ML-DFT (r2SCAN) gives cubic ZnOs (space group Pm-3m) a shear modulus of 81 GPa.

ML-r2SCAN+rVV10 gives Ra3Ba13O16 (space group Im-3m) a shear modulus of 39.5 GPa.

ML-DFT (r2SCAN) predicts that LaMg4Al6O2 (space group Immm) has a shear modulus of 46.6 GPa.

ML-DFT (r2SCAN) gives tetragonal Pb3PtTh4 (space group P4/mmm) a shear modulus of 27.0 GPa.

ML-DFT (r2SCAN) predicts that orthorhombic Pd2Y2Si3 (space group Cmcm) has a shear modulus of 75 GPa.

ML-r2SCAN+rVV10 predicts that orthorhombic Sn3Ca9O2 (space group Cmm2) has a shear modulus of 37.4 GPa.

ML-DFT (r2SCAN) predicts that CaCoAuC2 (space group I-4m2) has a shear modulus of 50 GPa.

ML-DFT (r2SCAN) gives monoclinic C22H14Cl2O (space group Pc) a shear modulus of 4.41 GPa.

ML-DFT (r2SCAN) gives orthorhombic V6C (space group Cmcm) a shear modulus of 73 GPa.

ML-DFT (r2SCAN) gives orthorhombic AlZn5Y6 (space group Cmmm) a shear modulus of 40.0 GPa.

ML-r2SCAN+rVV10 predicts that rhombohedral Mn3Bi2I3O18 (space group R32) has a shear modulus of 42.6 GPa.

ML-DFT (r2SCAN) gives orthorhombic Ga2ZnY3 (space group Cmcm) a shear modulus of 42.2 GPa.

ML-DFT (r2SCAN) predicts that ZnV2O6 (space group P-1) has a shear modulus of 44.4 GPa.

ML-r2SCAN+U gives rhombohedral Ge2Ni3O8 (space group R-3m) a shear modulus of 76 GPa.

ML-DFT (r2SCAN) predicts that Y6Sc6NbTe6AsSe4 (space group P3) has a shear modulus of 42.3 GPa.

ML-DFT (r2SCAN) predicts that PdGe (space group P63/mmc) has a shear modulus of 37.4 GPa.